# Machine-learning estimates for known or invented materials (not calculations)

Tm$_2$Ti$_6$NiPd$_{19}$ (Pn$\bar{3}$m) was studied in ML-r2SCAN meta-GGA, where its real relative permittivity (n² − k²) at 633 nm equals 6.
Y$_2$RhZn$_6$ (P$\bar{3}$m1) was studied in ML-r2SCAN meta-GGA, where its real relative permittivity (n² − k²) at 633 nm equals -8.
Ti$_3$PCu$_8$ (P3m1) was studied in ML-r2SCAN meta-GGA, where its real relative permittivity (n² − k²) at 633 nm equals -5.
Within ML-r2SCAN meta-GGA, CeFe₂Al₈ (Pbam) is found to have a real relative permittivity (n² − k²) at 633 nm of 6.
PtGaAl (F-43m) was studied in ML-r2SCAN meta-GGA, where its real relative permittivity (n² − k²) at 633 nm equals -16.
Within ML-r2SCAN meta-GGA, Y2MgAu3In4 (P-4m2) is found to have a real relative permittivity (n² − k²) at 633 nm of -2.
Ca$_3$AgBi$_4$Sb (Pm$\bar{3}$) was studied in ML-r²SCAN+rVV10, where its real relative permittivity (n² − k²) at 633 nm equals -7.
CrNi9Al2 (P4/mmm) was studied in ML-r2SCAN meta-GGA, where its real relative permittivity (n² − k²) at 633 nm equals -15.